Surrogate-model predictions

When CdAs₂O₆(101̄0) [P3̄1m] grown on Lu₂Si₂O₇(010) [C2/m] is calculated with surrogate r2SCAN+rVV10, the work of separation W_sep is 1.04 J/m2.